RuAl(110) deposited on TiN(110) by ML-r2SCAN+rVV10 (remark: this method failed a lab check) → reversible work per unit area to separate the interface into two free surfaces 3.50 J/m^2